{"formula": "amorphous Sb88Sc12 oxide", "xc": "ML-HSE", "remark": "a learned potential made the glass", "predicted band gap including tail states [eV]": 3.55}
{"formula": "GaN(000-1) with a ZrIr3 overlayer", "xc": "ML-r2SCAN with HSE06 band edges", "remark": "this method failed a lab check", "Schottky barrier height for electrons [eV]": 1.42}